Learned estimates of DFT results.

formula  symmetry  method  remark  result
Y8Se  P-62m  ML-r2SCAN+rVV10  -  G-modulus 28.8 GPa
GeO<sub>2</sub>-CaO-Al<sub>2</sub>O<sub>3</sub> glass (molar ratio 71:19.7:9.3)  -  ML-r2SCAN+rVV10  a learned potential made the glass  ρ 3.87 g/cm3